Machine-learning estimates, not calculations

{"compound": "4H-silicon carbide", "space_group": "P63mc", "system": "manganese interstitial adjacent to substitutional boron on the silicon site (Mn_i–B_Si)", "method": "ML-predicted DFT-HSE06", "remark": "shallow levels aren't counted", "ε(2+/+) − Ev [eV]": 0.57}